Estimates, from a fitted model

For each compound: ML-estimated volume per atom [Å³]; ML-estimated bulk modulus B [gigapascals]
WO₈C₄F₄: 13.2 13
H16PdS6I2N2: 14.7 13
Na₂LiPO₄: 11.6 55
Tl₀.₈Cs₀.₂Cl: 33 17
Cr₀.₃Fe₀.₇Sn₂: 19.0 90
K3AsO3 [P213]: 19.6 28
ReHO4: 13.4 19
Ba₂GdO₆P [I4/m]: 14.3 130
K3Ca3InAs4: 30 31
YAlTeO₆ [P-31c]: 11.8 160
CsSeO₄: 20 17
HfLi₈Cl₄O₂ [P2₁2₁2₁]: 14.0 43
NaAs₅PbO₉: 15.7 37
Cu₃MoO₆: 12.5 90
K2V2H7C2ClO13: 12.1 24
LiFe₄Mo₅O₂₀: 13.6 80
SrGaAs: 26 48
NaSmCl₄: 26 27
BaCd0.98Mn0.02PF: 22 54
Ca₃Ba₃(AsO₄)₄: 14.3 77
Rb₄Al₉S₉: 25 33
C₇H₆Br₃Ge: 15.4 8
H₈NbI₅N₂O: 19.6 12
Y₄RuBr₄: 28 37
Ca8Mg2IrN8: 16.2 90
K4SI2O4 [Pna21]: 25 19
Sn₃₀Br₁₈ [P2₁/c]: 32 22
ZnGeSb₂: 28 57
Nd2Pd2O7: 12.5 180
ordered Sr₀.₇₅Ca₀.₂₅Cl₂: 28 34
Ta₃Se₅Mg₇: 19.2 78
Nd₄GaBiS₉: 23 64